Machine-learning estimates, not calculations

Task: estimate the ML-predicted r2SCAN+rVV10 result for SrSn(010) covered by Ta₃B₂(110).
Answer: work of interfacial separation 1.9 J m⁻²